{"formula": "rhombohedral Sb2Te3 (0001) on cubic ZnTe (111)A, fit 2", "xc": "ML-r2SCAN+rVV10 with HSE06 band edges", "barrier height for holes going from Sb2Te3 to ZnTe [eV]": -0.27}
{"formula": "Sc4Mg3Ag2", "sg": "C2/m", "case": "neutral V_Mg defect, Mg-rich chemical potentials", "xc": "ML-r2SCAN", "E_form [eV]": 1.23}
{"formula": "Ca3MnCuAg4Pd6", "sg": "C2", "case": "(001) facet", "xc": "ML-r2SCAN", "surface energy [J m⁻²]": 1.11}
{"formula": "In0.0625Ga0.9375As0.0625Sb0.9375/In0.75Al0.0625Ga0.1875As interface grown on InAs(001)", "xc": "ML-HSE06 with spin–orbit coupling", "remark": "this method failed a lab check", "barrier height for holes going from In0.0625Ga0.9375As0.0625Sb0.9375 to In0.75Al0.0625Ga0.1875As [eV]": 0.55}